crystal	space group	system	theory	remark	result
P-6m2 WN(0001) on P63mc MgTe(11-20)	-	-	ML-r2SCAN+rVV10 with HSE06 band edges	this method failed a lab check	Schottky barrier to the conduction band 0.94 eV
Sn0.125Ge0.875–Si0.65625Ge0.21875Sn0.125 heterointerface on a (001) Si substrate	-	-	ML-HSE06+SOC	this method failed a lab check	E_c(Si0.65625Ge0.21875Sn0.125) - E_c(Ge0.875Sn0.125) -0.22 eV
cubic Ag1 Cs2 F6 Ir1	Fm-3m	(211) surface	ML-DFT-r2SCAN	-	ionization potential (IP) 4.65 eV
triclinic Lu1 Mo5 Re1 S6 Se2	P1	-	ML-DFT-HSE06	-	predicted E_gap 1.61 eV